Surrogate-model predictions

* bixbyite Sc2O3, Ni on Sc's site next to Sn on Sc's site: ML-predicted HSE06 E_B (neutral) 3.66 eV